ML-r2SCAN+rVV10 gives tetragonal Si₂Y₄As₃O₂ (I4/mmm, No. 139) a shear modulus μ of 50 GPa. ML-r2SCAN predicts that orthorhombic CrC₂ (Pnma, No. 62) has a shear modulus μ of 239 GPa.